# ML estimates for real and hypothetical materials (not calculations)

Calculations on Y2Pd2Sn (space group Cmmm) with ML-MS2 yield a formation energy from the elements of -0.89 eV per atom.